Machine-learning estimates, not calculations

- rhombohedral YOF (yttrium oxide fluoride) in R-3m, rhombohedral, migration of the vanadium interstitial, rhombohedral, q = +1: estimated r2SCAN migration barrier 1.99 eV
- WSe2 in P63/mmc, Re migration by the interstitial mechanism, bulk 2H, charge 0: ML-r2SCAN migration barrier 1.56 eV
- SiC in P63mc, Co migration by the interstitial mechanism, 4H, charge +1: ML-r2SCAN migration barrier 2.21 eV
- cubic ZnTe (zinc telluride) in F-43m, cubic, migration of the sulfur interstitial, zinc-blende, q = 0: estimated HSE06 migration barrier 0.64 eV
- hexagonal ZnO (zinc(II) oxide) in P63mc, hexagonal, migration of the ruthenium interstitial, wurtzite, q = +3: surrogate HSE06 migration barrier 1.38 eV
- cubic BN (boron nitride) in F-43m, cubic, Va_{N}-mediated Cl_{N} diffusion, zinc-blende, q = +1: estimated r2SCAN migration barrier 7.37 eV
- SnO in P4/nmm, K migration by the interstitial mechanism, tetragonal, charge +1: estimated r2SCAN migration barrier 0.6 eV
- cubic Si (elemental silicon) in Fd-3m, cubic, Va_{Si}-mediated In_{Si} diffusion, diamond-cubic, q = +1: estimated HSE06 migration barrier 1.82 eV
- rhombohedral LaAlO3 (lanthanum aluminum oxide) in R-3c, rhombohedral, migration of the bromine interstitial, rhombohedral, q = +1: ML-predicted r2SCAN migration barrier 1.56 eV
- cubic CoSi2 (cobalt disilicide) in Fm-3m, cubic, Va_{Si}-mediated Mo_{Si} diffusion, fluorite-type: ML-estimated r2SCAN migration barrier 2.13 eV
- CdTe in F-43m, Si migration by the vacancy mechanism, zinc-blende, on Te's site, paired with a vacancy of Te, charge -2: estimated HSE06 migration barrier 1.87 eV
- TiO2 in P42/mnm, vanadium migration by the interstitial mechanism, rutile, charge +2: estimated r2SCAN migration barrier 1.52 eV